Ti-ended Ti5Si3(0001) covered by Ni(001); ML-r2SCAN+rVV10 (remark: this method failed a lab check); W_sep 4.45 J/m2
KSmCr2O8 [P4]; ML-r2SCAN; r2SCAN-calculated ε_inf 3.47
Na2ZrNbSi2O8(PO4) [Cc]; ML-r2SCAN; CBM effective mass 5.2 m_0
double-layer BiCl2; ML-r2SCAN+rVV10 (remark: this method failed a lab check); work of separation W_sep 0.200 J/m2
LuWN3 [R3c]; ML-HSE06; predicted energy band gap 2.39 eV
glassy As–Sb–Se–S (8 at.% As, 10 at.% Sb, 62 at.% Se and 20 at.% S); ML-r2SCAN+D3 (remark: a learned potential made the glass); ΔEf 0.02 eV atom⁻¹
ordered ReSe0.5S1.5 [I-4], vacant Re site (Va_Re), growth conditions giving the lowest defect formation energy; ML-r2SCAN+rVV10 with HSE06 band edges (remark: further charges may be stable); formation energy for EF in the middle of the band gap 2.97 eV
CaRe2O2(PO4)2 [C2/c]; ML-HSE06; predicted energy band gap 1.20 eV
(11-1) V4Ge surface [C2/m]; ML-r2SCAN; work function Φ 3.97 eV
(10-17) Mg3NBr surface [R3m]; ML-r2SCAN; work function Φ 3.37 eV
InAs covered by Y2O3; ML-r2SCAN with hybrid band edges (remark: a learned potential made the glass; this method failed a lab check); conduction-band offset ΔEc (Y2O3 minus InAs) 3.05 eV
amorphous Al53Te32Sr15 oxynitride with 18% N; ML-r2SCAN (remark: a learned potential made the glass); ΔEf -2.29 eV atom⁻¹
TaFe3B2 [P6/mmm], (0001) surface; ML-r2SCAN; work function Φ 4.45 eV
Cmce CoGe2(201) on F-43m CdTe(110); ML-r2SCAN+rVV10 with HSE06 band edges (remark: this method failed a lab check); n-type Schottky barrier 0.30 eV
TiCu2Ag2Pd9 [P63mc]; ML-r2SCAN; ΔHf -0.23 eV atom⁻¹
Pt3Sn(111) on B2O3(01−11) (trigonal boria structure); ML-r2SCAN+rVV10 with HSE06 band edges; n-type Schottky barrier 3.78 eV
Cs2Li14Pb3O14 [R-3], vacant Li site (Va_Li); ML-HSE06 (remark: further charges may be stable); (+/0) charge transition level above the VBM 0.52 eV
Mg8Pd2As [C2/m]; ML-r2SCAN; predicted energy band gap 0.00 eV
Th20Al3Rh6 [Fm-3m], neutral vacant Th site (Va_Th), thorium-rich environment; ML-r2SCAN; ΔEf 1.50 eV
Ta6AlZn4Ge6B [P-3m1]; ML-r2SCAN; modulus of rigidity 88 GPa
double-layer FeGa2S4; ML-r2SCAN+rVV10 (remark: this method failed a lab check); work of separation W_sep 0.263 J/m2
amorphous Hf67Y22Al11 oxide; ML-r2SCAN with HSE06's shift (remark: a learned potential made the glass; this method failed a lab check); predicted Tauc band gap 5.55 eV
ZnBe4Te4Se [R3m]; ML-HSE06; predicted energy band gap 2.61 eV
La3Ru2Al3 [I-4m2]; ML-r2SCAN; predicted energy band gap 0.00 eV
YCrO3(100)/GdAlO3(100) heterojunction; ML-r2SCAN+rVV10 with HSE06 band edges (remark: 4f levels left out); band offset VBM(YCrO3) − VBM(GdAlO3) 1.12 eV
Y2MgGeC [P4/mmm]; ML-r2SCAN, quasi-harmonic to first order; αV/3 at 300 K (r2SCAN) 9.7 10⁻⁶/K
BiS2 [C2/m], Sb dopant on a S site (Sb_S), growth conditions giving the lowest defect formation energy; ML-r2SCAN+rVV10 with HSE06 band edges (remark: further charges may be stable); formation energy for EF in the middle of the band gap 1.90 eV
ML phosphorene on a Cd(0001) electrode; ML-r2SCAN+rVV10; unrelaxed W_sep 0.54 J/m2
Fe2TaB6 [P6/mmm], (30-32) surface; ML-r2SCAN; work function Φ 4.64 eV
glassy InSiOx (In:Si = 96:4); ML-r2SCAN (remark: a learned potential made the glass); ε(0) 15.7
Fm-3m BaTe(100) on Pm-3m TmMg(100); ML-r2SCAN+rVV10 (remark: this method failed a lab check); W_sep 1.02 J/m2
(010) In10Sb3As3Se6 surface [Cm]; ML-r2SCAN+rVV10; ionisation energy 5.30 eV